Surrogate-model predictions

ferroelectric orthorhombic HfO2, Mo_Hf–V_Hf | surrogate HSE06 | binding energy (positive if they attract) (Mo_Hf(+2) + v_Hf(-1) → Mo_Hf–v_Hf(+1)): 0.78 eV
sapphire (Al2O3), Br_O–Y_Al | surrogate HSE06 | binding energy (positive if they attract) (Br_O(+1) + Y_Al(0) → Br_O–Y_Al(+1)): 0.38 eV